Estimates for ideal, clean interfaces

## hexagonal BaAgP(10-10)/cubic NaF(100) stack
surrogate r2SCAN+rVV10 results
work of separation: 0.26 J/m²

## β-ThCl4(101)/tetragonal Ba2CaWO6(112) stack
surrogate r2SCAN+rVV10 results
work of separation: 0.91 J/m²

## P63/mmc Co(0001) on Pnma MgB4(100)
surrogate r2SCAN+rVV10 results
remark: this method failed a lab check: work of separation
work of separation: 2.63 J/m²

## cubic Ir(111)/cubic BeS(111)B stack
surrogate r2SCAN+rVV10 results
remark: this method failed a lab check: work of separation
work of separation: 1.91 J/m²